Estimates from a network trained on simulations (not first-principles results):

With ML-r2SCAN with HSE06 band edges, we obtain for an interstitial Cl atom (Cl_i) in orthorhombic BiCa2O6V in Cmc21 (in the growth regime where the defect forms most readily) (remark: further charges may be stable) a midgap formation energy of 1.94 eV.